# ML estimates for possibly hypothetical materials (not first-principles results)

formula & space group & case & theory & remark & result \\
\hline
MgTe$_{2}$SnP$_{4}$ & I-4 & temperature: 300 & ML-DFT (r2SCAN) & - & average LTC at room temperature excluding isotope scattering, from r2SCAN Boltzmann transport calculations 3.9 W/m-K \\
Sc$_{6}$PtSb$_{2}$ & P-62m & (10-10) facet & ML-RPBE & - & CH$_{3}$ adsorption energy (RPBE) -0.20 eV \\
amorphous Si-Al-O-N (cation ratio Si:Al = 77:23, N/(N+O) = 0.1) & - & - & ML-DFT (r2SCAN) & a learned potential made the glass & predicted energy gap including band tails 4.24 eV \\
KSrScCl$_{6}$ & Pmn2$_{1}$ & - & ML-hybrid DFT (HSE06) & - & predicted band-gap energy 5.55 eV \\
amorphous Hf77Sr23 oxide & - & - & ML-r2SCAN+rVV10 & a learned potential made the glass & mass density 8.20 g/cm3 \\
CdS & R3 & S migration by the interstitial mechanism, path: the easiest & ML-HSE06 on a learned potential's paths & - & diffusion energy barrier 0.50 eV \\
amorphous LaGaTiGeO$_{x}$ (La:Ga:Ti:Ge = 39:31:20:10) & - & - & ML-r2SCAN+rVV10 & a learned potential made the glass & mass density 5.33 g/cm3 \\
PaAs(100) deposited on Nb$_{6}$C$_{5}$(11-1) & - & - & ML-r2SCAN+rVV10 & this method failed a lab check & interface separation energy 2.72 J m-2 \\